Estimated by a model fitted to DFT

When LiZnP(110)/BeS(110) is calculated with ML-predicted r²SCAN+rVV10, the work per unit area to separate the interface into two free surfaces is 0.32 J m⁻². We ran ML-predicted r²SCAN+rVV10 on LaRu2(110)/Ta2N(10-10) and found that its work per unit area to separate the interface into two free surfaces is 4.23 J m⁻². We ran ML-predicted r²SCAN+rVV10 on Sc(0001) on CaO(001) (remark: this method failed a lab check: a work of adhesion's change between two substrates) and found that its reversible work per unit area to separate the interface into two free surfaces is 1.07 J m⁻². We ran ML-predicted r²SCAN+rVV10 on ZrB2(11-20)/CdP2(100) (remark: this method failed a lab check: work of separation) and found that its work per unit area to separate the interface into two free surfaces is 1.86 J m⁻². When SiC(111)B [F-43m]/KCl(100) is calculated with ML-predicted r²SCAN+rVV10, the work per unit area to separate the interface into two free surfaces is 0.51 J m⁻². When Dy(10-10)/Nb3Sn(100) is calculated with ML-predicted r²SCAN+rVV10, the work per unit area to separate the interface into two free surfaces is 2.9 J m⁻². When Co2Al9(001)/SiC(110) [F-43m] is calculated with ML-predicted r²SCAN+rVV10 (remark: this method failed a lab check: work of separation), the work per unit area to separate the interface into two free surfaces is 3.26 J m⁻². We ran ML-predicted r²SCAN+rVV10 on Pm-3m SrMg(110) on P4/mbm Nb3Si2(100) and found that its work per unit area to separate the interface into two free surfaces is 2.21 J m⁻². We ran ML-predicted r²SCAN+rVV10 on Fd-3m ZnRh2O4(100) on P-4m2 InGaSb2(100) [zincblende (110)] and found that its work per unit area to separate the interface into two free surfaces is 1.72 J m⁻². We ran ML-predicted r²SCAN+rVV10 on P63/m AcCl3(10-10) on Fddd RuAl2(001) and found that its work per unit area to separate the interface into two free surfaces is 0.52 J m⁻². When Pm-3m LuPd(100) on Cmcm InPO4(010) is calculated with ML-predicted r²SCAN+rVV10 (remark: this method failed a lab check: work of separation), the work per unit area to separate the interface into two free surfaces is 3.33 J m⁻². We ran ML-predicted r²SCAN+rVV10 on Mo(100)/TiSe(10-10) and found that its work per unit area to separate the interface into two free surfaces is 3.13 J m⁻². We ran ML-predicted r²SCAN+rVV10 on Li(110)/MoN(10-11) and found that its work per unit area to separate the interface into two free surfaces is 2.46 J m⁻². We ran ML-predicted r²SCAN+rVV10 on PtS2(0001)/MgBe2N2(0001) and found that its work per unit area to separate the interface into two free surfaces is 0.38 J m⁻². We ran ML-predicted r²SCAN+rVV10 on CuCrO2(1-102)/SrO(100) and found that its work per unit area to separate the interface into two free surfaces is 0.72 J m⁻². We ran ML-predicted r²SCAN+rVV10 on HoS(100)/YIr2(111) and found that its work per unit area to separate the interface into two free surfaces is 2.21 J m⁻².